Approximate values from a learned model:

LaRh (001)/AlGa$_3$N$_4$ (010) [wurtzite (11-20)]
functional: ML-r2SCAN+rVV10
remark: this method failed a lab check
work of separation (WoS): 2.10 J/m2

CaZn$_2$P$_2$ (0001)/rhombohedral Ga$_2$O$_3$ (01$\bar{1}$2), fit 2
functional: ML-r2SCAN+rVV10
remark: this method failed a lab check
work of separation (WoS): 1.07 J/m2

NbSe$_2$ (0001)/NaBiO$_3$ (0001)
functional: ML-r2SCAN+rVV10
remark: this method failed a lab check
work of separation (WoS): 0.29 J/m2

Mo$_3$Ga (111)/Ag (111)
functional: ML-r2SCAN+rVV10
remark: this method failed a lab check
work of separation (WoS): 2.87 J/m2

BaPd (010)/cubic GeTe (110)
functional: ML-r2SCAN+rVV10
remark: this method failed a lab check
work of separation (WoS): 1.11 J/m2

Fd-3m La2Zr2O7(110) on Fm-3m ScS(100)
functional: ML-r2SCAN+rVV10
remark: this method failed a lab check
work of separation (WoS): 0.88 J/m2

R-3m SrSn2As2(0001) on Fm-3m Ir(111)
functional: ML-r2SCAN+rVV10
remark: this method failed a lab check
work of separation (WoS): 1.99 J/m2

P63/mmc TlInS2(0001) on P21/c Ba2Bi2O5(100)
functional: ML-r2SCAN+rVV10
remark: this method failed a lab check
work of separation (WoS): 0.34 J/m2